Surrogate-model predictions

Compound & Space group & System & Theory & Migration barrier [eV] \\
\hline
fluorite-type CaF2 & - & Sb_i diffusion, 1+ charge state & ML-HSE06 & 1.03 \\
β-Ga2O3 & - & N_i diffusion, neutral charge state & ML-r2SCAN & 1.2 \\
cuprite Cu2O & - & Mn_i diffusion, 2+ charge state & estimated r2SCAN & 0.41 \\
tetragonal SnO & - & As_i diffusion, 1+ charge state & ML-predicted r2SCAN & 0.79 \\
GaN (gallium nitride) & - & Mn_i diffusion, 1+ charge state & ML-predicted HSE06 & 1.27 \\
garnet Y3Al5O12 & - & vacancy-mediated C diffusion on the O sublattice, neutral charge state & ML-estimated r2SCAN & 1.86 \\
Ge & Fd-3m & Fe migration by the interstitial mechanism, diamond-cubic, charge +3 & surrogate HSE06 & 0.68 \\
bixbyite Sc2O3 & - & As_i diffusion, 5+ charge state & ML-predicted r2SCAN & 2.17 \\
ZnO (zinc oxide) & - & Cr_i diffusion, neutral charge state & surrogate r2SCAN & 1.06 \\
corundum Al2O3 & - & vacancy-mediated Sr diffusion on the Al sublattice, 4- charge state & ML-predicted r2SCAN & 2.6 \\
YOF & R-3m & Ru migration by the interstitial mechanism, rhombohedral, charge +4 & ML-predicted r2SCAN & 2.46 \\
SiC & F-43m & As migration by the vacancy mechanism, 3C, on C's site, paired with a vacancy of C, charge -2 & ML-predicted r2SCAN & 3.85 \\
GaSb (gallium antimonide) & - & vacancy-mediated B diffusion on the Ga sublattice, 1+ charge state & ML-estimated HSE06 & 2.08 \\
monoclinic ZrO2 & - & N_i diffusion, 1- charge state & surrogate r2SCAN & 1.88 \\
ZnS & F-43m & Pd migration by the interstitial mechanism, zinc-blende, charge +3 & ML-predicted r2SCAN & 0.85 \\
ZnSe & F-43m & Mn migration by the interstitial mechanism, zinc-blende, charge +1 & ML-estimated r2SCAN & 0.46 \\